Task: estimate the ML-r²SCAN+U result for triclinic Co3Nb4Ti2NaO18 (P1).
Answer: hole effective mass 12.3 m₀

Q: What does ML-r²SCAN+rVV10 give for triclinic Cu4Th2P6Te18 (P-1)?
A: The hole effective mass is 1.06 m₀.

Q: What does ML-r²SCAN+U give for In3Fe2RhO9 (P-3m1)?
A: The hole effective mass is 3.3 m₀.

Task: estimate the ML-r²SCAN result for Ca2CuRu2Se2O11 (C2/c).
Answer: hole effective mass 7.2 m₀

Task: estimate the ML-r²SCAN+rVV10 result for monoclinic P2SeS8 (C2/m).
Answer: hole effective mass 1.61 m₀

Q: What does ML-r²SCAN give for triclinic Y6O5F8 (P1)?
A: The hole effective mass is 3.8 m₀.

Q: What does ML-r²SCAN give for trigonal Zr7Ca2O16 (P-3)?
A: The hole effective mass is 3.7 m₀.

Task: estimate the ML-r²SCAN result for monoclinic BaGeS3 (C2/c).
Answer: hole effective mass 1.61 m₀